Rough figures, taken from calculations and perturbed at random.

In the case of Kᵢ migration in diamond-cubic germanium (1+ charge state), the E_mig for 3D diffusion from approximate DFT-r2SCAN is 1.53 eV.
We consider the hexagonal CuAlO₂(101̄0)/tetragonal AgInS₂(110) heterointerface, for which the approximate r²SCAN+rVV10 with HSE06 band edges VBM of CuAlO₂ relative to AgInS₂ is -0.63 eV.
For the VBM of CdSe₀.₀₆₂₅Te₀.₉₃₇₅ relative to Cd₀.₆₈₇₅Mg₀.₃₁₂₅S₀.₁₈₇₅Te₀.₈₁₂₅ of the CdSe₁₋ₓTeₓ (x = 0.9375)/Cd₀.₆₈₇₅Mg₀.₃₁₂₅S₀.₁₈₇₅Te₀.₈₁₂₅ heterojunction, coherently strained to (110)-oriented CdTe, approximate HSE06+SOC yields about 0.21 eV.
The approximate DFT-HSE06 prediction for the energy change on moving the impurity from the interior of InP to the interior of In₀.₅Al₀.₅As of Mn in place of Al or In at the interface of In0.5Al0.5As on InP(001) (1.43×10¹⁴ per cm²) is about -0.09 eV.
Method: approximate DFT-r2SCAN; property: rigid work of separation; structure: a-HfO₂ with a Ca₃Fe metal gate (remark: a learned potential made the glass); value: 3.71 J m-2.
Going by approximate HSE06+SOC, the CBM of GaAs relative to AlP₀.₈₁₂₅Sb₀.₁₈₇₅ for the AlP₁₋ₓSbₓ (x = 0.1875)/GaAs heterojunction, coherently strained to (001)-oriented GaAs should be about 0.45 eV.
